crystal, space group, theory, electron effective mass m* [mₑ]
CaCu2SnSe4, I-4, ML-r2SCAN+rVV10, 0.144
RbPaO3, Pc, ML-r2SCAN, 19.8
Sm4Lu4C2O15, P4/mmm, ML-r2SCAN, 1.12
C10H4Cu2O7Sn, P-1, ML-r2SCAN+rVV10, 11.8
Fr10Be2In2PoTe9, C2, ML-r2SCAN+rVV10, 0.47
C18H14F4I2P4, C2/m, ML-r2SCAN+rVV10, 3.4
LaFeNi2Sb4O12, P-42c, ML-r2SCAN+U, 1.87
K2Te4O9, P21/c, ML-r2SCAN, 1.94
Rb2SrThS4, P2/m, ML-r2SCAN+rVV10, 0.76
Ca3VCl8, R-3m, ML-r2SCAN+U+rVV10, 2.13
C14H14N2O2Se, P-1, ML-r2SCAN+rVV10, 5.5
KScMo2O8, P-3m1, "ML-r2SCAN, without spin-orbit coupling, over all directions", 1.53
RaLa2CoS5, I4/mcm, ML-r2SCAN, 2.37
Rb3AgCe2O6, C2/m, ML-r2SCAN, 41
LiMnP2S6, C2, ML-r2SCAN+rVV10, 2.29
C10Na10N4O4S2, P21/c, ML-r2SCAN+rVV10, 4.3
Cs2RbIrO2, Pnnm, ML-r2SCAN+rVV10, 1.85
NaAlZnCl3F3, P63, ML-r2SCAN, 0.54
FrTl8CdCl11, P2/c, ML-r2SCAN+rVV10, 0.63
SrSbO2Br, Cmcm, "ML-r2SCAN+rVV10, without spin-orbit coupling, over all directions", 0.72
Ag3(AsO4)2, P21/c, ML-r2SCAN, 3.1
Ca8As3NO16F4, P-1, ML-r2SCAN, 17.7
AgGaGeTe4, Pnma, ML-r2SCAN+rVV10, 0.43
Cs3Al4In3As6O27, C2/m, ML-r2SCAN, 0.44
SbGaGe2O7, P21/c, ML-r2SCAN, 0.94
Ba4PtSe3, I4/mmm, ML-r2SCAN, 0.62
Li8Y4H18Ru3, R-3c, ML-r2SCAN, 1.33
Rb2CeInBr6, P21/c, ML-r2SCAN+U+rVV10, 48
Ba3CeSn2O9, P63/mmc, ML-r2SCAN, 31
Pb6Sm10O21, P-1, ML-r2SCAN, 0.97
Fr2ZnO2, C2/m, ML-r2SCAN+rVV10, 0.33
Tl3Mn2VF9, P-3m1, ML-r2SCAN+U, 0.48